Estimates, from a fitted model

For each compound: ML-estimated band gap energy [eV]; ML-estimated volume per atom [Å³]; ML-estimated Debye temperature θ_D [K]; ML-estimated tensile modulus [GPa]
CsIn5S8 2.23 24 220 53
CaTiS3 0.78 20 370 85
Pd0.94Pt0.06S2 (Pbca) 0.68 18.9 250 66
P0.1Si0.9 1.10 19.7 570 148
Li4.8La0.2SO6 6.67 10.3 550 79
Li2Al2Sn0.34Ge0.66S6 3.52 21 330 47.9
B1.9In0.1Sn2O7 4.41 10.7 540 195
Tm1.9Y0.1O3 5.48 14.4 400 182